Calculated results with some random noise added

With approximate HSE06, we obtain for an extra, interstitial nitrogen atom paired with an extra, interstitial nitrogen atom in monoclinic HfO2 in P21/c (remark: the host may rearrange around N_i–N_i(-4); N_i–N_i(-4) may not be converged; N_i–N_i(-6) can rearrange into a lower defect; N_i–N_i(-6) is lower with its parts further apart; the host may rearrange around N_i–N_i(-6); N_i–N_i(-6) may not be converged) a -4/-6 thermodynamic level below the CBM of 0.7 eV.